A fitted model's guesses for materials that may not exist:

We ran ML-r2SCAN+rVV10 on amorphous Te-Ge-As-Sb (31 at.% Ge, 25 at.% As and 11 at.% Sb, balance Te) (remark: a learned potential made the glass) and found that its Young's modulus E is 30 GPa.

When the Co(0001)/LiCl(001) interface is calculated with ML-r2SCAN+rVV10 with HSE06 band edges, the barrier height Φ_Bn is 3.9 eV.

When a film of Hf2Si(211) on CaMg2Bi2(10-11) is calculated with ML-r2SCAN+rVV10 (remark: this method failed a lab check), the work of separation W_sep is 1.4 J/m².

We ran ML-r2SCAN+D3 on amorphous Si15Ge6Sb65S14 (remark: a learned potential made the glass) and found that its predicted electronic gap not counting tail states is 1.1 eV.

We ran ML-r²SCAN on Mg4B2AsC [Fmm2] and found that its predicted band-gap energy is 0.0 eV.

We ran ML-r²SCAN on the Si36B2C33O (2-1-12) surface [P31m] and found that its surface formation energy is 3.0 J/m².

When GaGeS3 [P-31m] is calculated with ML-r2SCAN+rVV10, the E_form is -0.5 eV atom⁻¹.

When the ZnTe0.9375S0.0625/Mg0.5Zn0.5Te heterojunction, pseudomorphic on InP(001) is calculated with ML-HSE06 + spin-orbit coupling (remark: this method failed a lab check), the conduction-band edge of Zn0.5Mg0.5Te above that of ZnS0.0625Te0.9375 is 0.0 eV.